Compound, Space group, System, Functional, Remark, Result
LaInSb₂, "C222₁, #20", -, ML-r2SCAN+rVV10, -, interband contribution to ε_2 at 5 eV 8.3
Cs₂AsSe, "P4/mmm, #123", -, ML-r2SCAN, -, V/N 42 A^3/atom
La₂BeSn, "Amm2, #38", -, ML-r2SCAN, -, reflectivity (550 nm) 48 %
Bi3VO6, I4/mmm, -, ML-r2SCAN+U, -, phonon contribution to the Helmholtz free energy (T = 50 K) 50 meV atom⁻¹
Fe₂Nb₂Mo₃, "R3̄m, #166", -, ML-r2SCAN, -, interband contribution to ε_2 at 2 eV 30
Rb₂Y₂ZrS₆, "C2/m, #12", -, ML-r2SCAN+rVV10, -, gap to the next-higher conduction band 0.3 eV
CuInSiS₄, "I4̄, #82", "sulfur vacancy, in the growth that favours it most", ML-r2SCAN with HSE06 band edges, further charges may be stable, "E_f(q = +2, E_F = E_VBM) 0.2 eV"
Na₂YSbTe₄, "P2/m, #10", "(310) facet, from the bulk band edges", ML-r2SCAN+rVV10, -, electron affinity 3.5 eV